Estimates, from a fitted model

The material of interest, HoAs3, has an ML-estimated elastic constant C11 of 160 GPa.
The material of interest, Cd2Te2Mo3Se6, has an ML-estimated ΔH_f of -0.57 eV/atom.
The material of interest, Rb3AlP2As4Te6, has an ML-estimated band gap of 1.10 eV.
The material of interest, Ba2MnAs4H6O16, has an ML-estimated hardness of 1.80 GPa.
The material of interest, CaSnP1.94As0.06O8, has an ML-estimated band gap of 5.90 eV.
The material of interest, Cs3H5Ni (P4/mbm, tetragonal), has an ML-estimated band gap of 3.14 eV.
The material of interest, Nb0.985S1.84O0.16, has an ML-estimated ΔH_f of -1.19 eV/atom.
The material of interest, Al2C, has an ML-estimated band gap of 1.00 eV.
The material of interest, Nd3FeWO9, has an ML-estimated band gap of 2.05 eV.
The material of interest, Ga2Al2TiO8, has an ML-estimated volume per atom of 10.68 Å³.
The material of interest, Mg4P6O19, has an ML-estimated elastic constant C11 of 90 GPa.
The material of interest, barium hexafluoropalladate (BaPdF6), has an ML-estimated coefficient of linear thermal expansion of 20 10⁻⁶/K.
The material of interest, IrMnS6, has an ML-estimated band gap of 1.07 eV.
The material of interest, cadmium hafnate (CdHfO3) [R-3, rhombohedral], has an ML-estimated incompressibility of 125 GPa.
The material of interest, Cs3BAs2, has an ML-estimated volume per atom of 38.9 Å³.
The material of interest, SiSn6S10, has an ML-estimated band gap of 2.06 eV.